Surrogate-model predictions

Task: estimate the ML-r²SCAN+rVV10 result for Ga(111) covered by ScNi₂(111).
Answer: work per unit area to separate the interface into two free surfaces 3.4 J m⁻²

Q: What does ML-r²SCAN+rVV10 give for Pm-3m YZn(100) on P-3m1 Tm2O2S(0001) (remark: this method failed a lab check: work of separation)?
A: The work per unit area to separate the interface into two free surfaces is 2.4 J m⁻².